Estimated by a model fitted to DFT

Formula, Space group, Case, Functional, Remark, Result
monoclinic Ga₂O₃, -, Be dopant on a Ga site adjacent to a vanadium interstitial defect, ML-hybrid DFT (HSE06), shallow levels aren't counted, transition level above valence band (+1/0) 3.76 eV
h-BN, -, Be dopant on a B site adjacent to a Ga dopant on a B site, ML-predicted hybrid DFT (HSE06), shallow levels aren't counted, transition level above valence band (0/-1) 1.2 eV
diamond cubic Si, "Fd3̄m, No. 227", substitutional Ag adjacent to substitutional Sb, ML-estimated hybrid DFT (HSE06), shallow levels aren't counted, transition level above valence band (0/-1) 0.79 eV
Hf1 O4 Zr1, "Pc, No. 7", "Ca dopant on a Hf site adjacent to the Hf vacancy, long-range-ordered alloy", ML-hybrid DFT (HSE06), shallow levels aren't counted, transition level above valence band (-3/-4) 2.07 eV
zinc-blende SiGe, F-43m, "vacancy of Ge next to interstitial Cr, an ordered alloy", ML-estimated hybrid DFT (HSE06), shallow levels aren't counted, transition level above valence band (0/-1) 0.52 eV
cubic Y2O3, Ia-3, Zn on Y's site next to a vacancy of Y, ML-predicted hybrid DFT (HSE06), shallow levels aren't counted, transition level above valence band (-2/-3) 2.22 eV
wurtzite GaN, "P6₃mc, No. 186", Te dopant on a N site adjacent to a F interstitial defect, ML-predicted hybrid DFT (HSE06), shallow levels aren't counted, transition level above valence band (+3/+2) 0.3 eV
sphalerite ZnSe, -, In dopant on a Zn site adjacent to the Zn vacancy, ML-predicted hybrid DFT (HSE06), shallow levels aren't counted, transition level above valence band (0/-1) 0.39 eV
Te1 Zn1, "F4̄3m, No. 216", C dopant on a Te site adjacent to a Mg dopant on a Zn site, ML-predicted hybrid DFT (HSE06), shallow levels aren't counted, transition level above valence band (0/-2) 0.39 eV
m-ZrO₂, -, Ti dopant on a Zr site adjacent to a native Zr interstitial, ML-predicted hybrid DFT (HSE06), shallow levels aren't counted, transition level above valence band (-1/-2) 5.12 eV
beta-Si₃N₄, "P6₃/m, No. 176", C dopant on a N site adjacent to a Li interstitial defect, estimated hybrid DFT (HSE06), shallow levels aren't counted, transition level above valence band (0/-2) 5.36 eV
2H-WS2, P63/mmc, Zn on W's site next to interstitial C, surrogate hybrid DFT (HSE06), shallow levels aren't counted, transition level above valence band (+1/0) 0.09 eV
4H-SiC, -, As dopant on a Si site adjacent to a Zn dopant on a Si site, ML-estimated hybrid DFT (HSE06), shallow levels aren't counted, transition level above valence band (0/-1) 0.69 eV
rutile SnO2, P42/mnm, Si on Sn's site next to a vacancy of Sn, ML-estimated hybrid DFT (HSE06), shallow levels aren't counted, transition level above valence band (-1/-3) 2.3 eV
2H-MoS₂, "P6₃/mmc, No. 194", Cl dopant on a S site adjacent to a Mg dopant on a Mo site, ML-hybrid DFT (HSE06), shallow levels aren't counted, transition level above valence band (-1/-2) 0.9 eV
wurtzite ZnO, "P6₃mc, No. 186", As dopant on a Zn site adjacent to a Li interstitial defect, ML-hybrid DFT (HSE06), shallow levels aren't counted, transition level above valence band (+3/+2) 0.92 eV
Ga1 In1 O4 Zn1, "P2/m, No. 10", "Zn on the In site adjacent to a N interstitial defect, long-range-ordered alloy", estimated hybrid DFT (HSE06), shallow levels aren't counted, transition level above valence band (0/-1) 2.34 eV
rhombohedral perovskite LaAlO₃, -, In dopant on a La site adjacent to a P dopant on an Al site, estimated hybrid DFT (HSE06), shallow levels aren't counted, transition level above valence band (0/-2) 5.26 eV
α-Al₂O₃, "R3̄c, No. 167", Zn dopant on an Al site adjacent to a Cr interstitial defect, ML-hybrid DFT (HSE06), shallow levels aren't counted, transition level above valence band (-1/-2) 7.82 eV
alpha-quartz SiO2, P3221, Ge on Si's site next to Nb on Si's site, ML-estimated hybrid DFT (HSE06), shallow levels aren't counted, transition level above valence band (+1/0) 4.47 eV
monoclinic HfO₂, -, F dopant on an O site adjacent to a Cu interstitial defect, estimated hybrid DFT (HSE06), shallow levels aren't counted, transition level above valence band (0/-2) 5.37 eV
zinc-blende ZnS, "F4̄3m, No. 216", La dopant on a Zn site adjacent to a native S interstitial, estimated hybrid DFT (HSE06), shallow levels aren't counted, transition level above valence band (+2/+1) 0.06 eV
Mg1 O1, "Fm3̄m, No. 225", Sn dopant on a Mg site adjacent to a Na interstitial defect, estimated hybrid DFT (HSE06), shallow levels aren't counted, transition level above valence band (+1/0) 5.91 eV
C, Fd-3m, interstitial Be next to interstitial Na, ML-predicted hybrid DFT (HSE06), shallow levels aren't counted, transition level above valence band (+2/+1) 1.98 eV
zinc-blende InP, -, K dopant on an In site adjacent to a Si dopant on an In site, ML-hybrid DFT (HSE06), shallow levels aren't counted, transition level above valence band (0/-1) 0.43 eV
hexagonal GeO₂, -, N dopant on an O site adjacent to a F interstitial defect, ML-predicted hybrid DFT (HSE06), shallow levels aren't counted, transition level above valence band (-1/-2) 4.49 eV
Ge-I, -, substitutional Be adjacent to substitutional Zn, ML-estimated hybrid DFT (HSE06), shallow levels aren't counted, transition level above valence band (-1/-2) 0.12 eV
hexagonal La₂O₃, -, Co interstitial defect adjacent to a Mn interstitial defect, estimated hybrid DFT (HSE06), shallow levels aren't counted, transition level above valence band (+6/+5) 1.18 eV
wurtzite AlN, -, Ga dopant on an Al site adjacent to a Mn dopant on an Al site, ML-predicted hybrid DFT (HSE06), shallow levels aren't counted, transition level above valence band (0/-1) 2.35 eV
zinc-blende AlAs, F-43m, N on As's site next to interstitial Li, ML-hybrid DFT (HSE06), shallow levels aren't counted, transition level above valence band (+1/-1) 1.94 eV
zinc-blende GaAs, F-43m, C on Ga's site next to Nb on Ga's site, ML-estimated hybrid DFT (HSE06), shallow levels aren't counted, transition level above valence band (0/-1) 1.21 eV
cubic BAs, F-43m, As on B's site next to interstitial Na, ML-predicted hybrid DFT (HSE06), shallow levels aren't counted, transition level above valence band (+3/+2) 0.2 eV